These calculated values have been blurred a little, so none is exact

formula & symmetry & system & theory & remark & result \\
\hline
monoclinic HfO2 & - & Si in place of one Hf atom beside C in place of one O atom & approximate HSE06 & - & complex binding energy for total charge -2 1.06 eV \\
β-Ga2O3 & - & C substituting for O next to Hf substituting for Ga & approximate HSE06 & - & energy lowering upon pairing, C_O(-2) + Hf_Ga(+1) → C_O–Hf_Ga(-1) 0.51 eV \\
cubic Y2O3 & Ia-3 & F at an O site paired with a missing Y atom & approximate HSE06 & the host may rearrange around F_O–v_Y(+2); the host may rearrange around F_O–v_Y(+1) & +2/+1 charge-state transition energy above the VBM 0.58 eV \\
wurtzite GaN & - & nearest-neighbor pair of an In atom occupying a Ga site and C on the N site & approximate HSE06 & - & binding energy (positive if they attract) (C_N(-1) + In_Ga(0) → C_N–In_Ga(-1)) -0.11 eV \\
diamond & - & Ru interstitial [0], unpaired electrons: 2 & approximate r2SCAN & If the spin changes on the way, to 0 unpaired electrons, the barrier in r2SCAN could be as low as 4.01 eV; If the spin changes on the way, to 0 unpaired electrons, the barrier in HSE06 could be as low as 3.85 eV & migration enthalpy (in all three dimensions) 3.83 eV \\
AlN & P63mc & Zr migration by the interstitial mechanism, wurtzite, charge +4 & approximate r2SCAN & In r2SCAN a form with the displaced host atom further from the guest, or the host further rearranged, lies up to 0.6 eV below the lowest compact form & migration barrier (within the (0 0 1) plane) 1.96 eV \\
zinc-blende InP & - & S_P-V_P pair & approximate HSE06 & the host may rearrange around S_P–v_P(0) & binding energy of the complex formed via S_P(+1) + v_P(-1) → S_P–v_P(0) 0.34 eV \\
sapphire (Al2O3) & - & complex of C on the Al site and Ge replacing an Al atom & approximate HSE06 & - & location of ε(+2/+1) above the valence band edge 4.52 eV \\
anatase (TiO2) & - & F in place of one O atom paired with substitutional N on the O sublattice & approximate HSE06 & F_O–N_O(+8) may not be converged; the host may rearrange around N_O(+7); N_O(+7) may not be converged & complex binding energy, F_O(+1) + N_O(+7) → F_O–N_O(+8) -1.18 eV \\
α-quartz SiO2 & - & As occupying one Si site directly beside N on the O sublattice & approximate HSE06 & - & +1/0 level, VBM-referenced 1.18 eV \\
CaF2 & Fm-3m & complex of a single Na atom replacing Ca and the Y_Ca substitutional defect at nearest-neighbour separation & approximate HSE06 & the host may rearrange around Na_Ca–Y_Ca(-2) & ε(0/-2) measured down from the conduction band edge 0.11 eV \\
4H-SiC & - & C_i-F_i pair & approximate HSE06 & the host may rearrange around C_i–F_i(0) & binding energy of the neutral pair 3.21 eV \\
wurtzite BeO & - & nearest-neighbour pair of a single F atom replacing O and a vacancy left by a missing O atom & approximate HSE06 & - & transition level below conduction band (0/-1) 2.25 eV \\
TaN & P-6m2 & Mg substituting Ta and migrating via a Ta vacancy, WC-type & approximate r2SCAN & - & long-range migration barrier (within the (0 0 1) plane) 3.39 eV \\
zinc-blende BAs & - & diffusing H interstitials [-1] & approximate r2SCAN & - & migration energy (in all three dimensions) 1.07 eV \\
Hf0.5Zr0.5O2 in hafnia's polar orthorhombic form, with Hf and Zr in alternate (001) planes & - & substitutional Ti on the Hf site as a nearest neighbour of a single Sc atom replacing Hf & approximate HSE06 & - & charge transition level (-1/-2) below the conduction band minimum 1.4 eV \\